Fm-3m SrF2(110) on Fm-3m RbF(100) by ML-r2SCAN+rVV10 with HSE06 band edges => VBO (SrF2 relative to RbF) -0.54 eV
Al2O3(11-23) (R-3c) covered by KF(100) (Fm-3m) by ML-r2SCAN+rVV10 with HSE06 band edges => VBO (KF relative to Al2O3) -2.54 eV
F-43m BN(110) on F-43m GaAs(100), fit 2 by ML-r2SCAN+rVV10 with HSE06 band edges => VBO (BN relative to GaAs) -3.04 eV
CuBSe2(110) (I-42d) covered by BiPO4(10-10) (P3_121), coincidence cell 2 by ML-r2SCAN+rVV10 with HSE06 band edges => VBO (BiPO4 relative to CuBSe2) -3.18 eV
Lu2WO6(001) (P2/c) covered by CdZnTe2(100) (P-4m2) [zincblende (110)] by ML-r2SCAN+rVV10 with HSE06 band edges => VBO (CdZnTe2 relative to Lu2WO6) 3.16 eV
Ca2PI(0001) (R-3m) covered by GaAs(110) (F-43m), coincidence cell 2 by ML-r2SCAN+rVV10 with HSE06 band edges => VBO (GaAs relative to Ca2PI) 0.53 eV
LaTaO4(100) (P2_1/c) covered by AlNbO4(001) (C2/m) by ML-r2SCAN+rVV10 with HSE06 band edges => VBO (AlNbO4 relative to LaTaO4) -0.27 eV
Al2Ge2O7(11-1) (C2/c) covered by SrMg2As2(10-11) (P-3m1) by ML-r2SCAN+rVV10 with HSE06 band edges => VBO (SrMg2As2 relative to Al2Ge2O7) 4.16 eV
4H SiC(11-20) covered by NaAlF4(010) (Cmcm) by ML-r2SCAN+rVV10 with HSE06 band edges => VBO (NaAlF4 relative to SiC) -5.24 eV
Si(110) (Fd-3m) covered by CaZn2P2(0001) (P-3m1), coincidence cell 2 by ML-r2SCAN+rVV10 with HSE06 band edges => VBO (CaZn2P2 relative to Si) 0.02 eV
Pm-3m RbCaF3(100) on Fd-3m Si(110) by ML-r2SCAN+rVV10 with HSE06 band edges => VBO (RbCaF3 relative to Si) -5.14 eV
Ba3SiO5(110) (I4/mcm) covered by NaMgF3(010) (Pnma), coincidence cell 2 by ML-r2SCAN+rVV10 with HSE06 band edges => VBO (NaMgF3 relative to Ba3SiO5) -4.13 eV
CsF(100) (Fm-3m) covered by Ce2N2Se(01-11) (P-3m1) by ML-r2SCAN+rVV10 with HSE06 band edges => VBO (Ce2N2Se relative to CsF) 4.05 eV
CuGaSe2(110) (I-42d) covered by GeSb2Te4(0001) (R-3m), coincidence cell 2 by ML-r2SCAN+rVV10 with HSE06 band edges => VBO (GeSb2Te4 relative to CuGaSe2) 0.50 eV
Sr3Sn2O7(100) (Cmcm) covered by SnTe(100) (Fm-3m), coincidence cell 2 by ML-r2SCAN+rVV10 with HSE06 band edges => VBO (SnTe relative to Sr3Sn2O7) 3.42 eV
GaPO4(0001) (P3_121) covered by Te(10-10) (P3_121), coincidence cell 2 by ML-r2SCAN+rVV10 with HSE06 band edges => VBO (Te relative to GaPO4) 3.47 eV
R-3 YI3(0001) on Pnma SrZrO3(010) by ML-r2SCAN+rVV10 with HSE06 band edges => VBO (YI3 relative to SrZrO3) -0.29 eV
P-31m CaSb2O6(10-12) on Ibam Ba2ZnSb2(010) by ML-r2SCAN+rVV10 with HSE06 band edges => VBO (CaSb2O6 relative to Ba2ZnSb2) -4.16 eV
P42/mnm TiO2(110) on Imma Zn2SnO4(001) [spinel (100)] by ML-r2SCAN+rVV10 with HSE06 band edges => VBO (TiO2 relative to Zn2SnO4) -0.38 eV
RbYS2(10-14) (R-3m) covered by PdS2(001) (Pbca) by ML-r2SCAN+rVV10 with HSE06 band edges => VBO (PdS2 relative to RbYS2) 0.37 eV
Ba3As14(010) (P2_1/c) covered by InAs(110) (F-43m) by ML-r2SCAN+rVV10 with HSE06 band edges => VBO (InAs relative to Ba3As14) 0.50 eV
Ge(110) (Fd-3m) covered by BaI2(100) (Pnma), coincidence cell 2 by ML-r2SCAN+rVV10 with HSE06 band edges => VBO (BaI2 relative to Ge) -2.44 eV
TiO2(100) (P4_2/mnm) covered by AuI(001) (P4_2/ncm) by ML-r2SCAN+rVV10 with HSE06 band edges => VBO (AuI relative to TiO2) 2.76 eV
CdS(111)A (F-43m) covered by PtO2(110) (Pnnm) by ML-r2SCAN+rVV10 with HSE06 band edges => VBO (PtO2 relative to CdS) -0.07 eV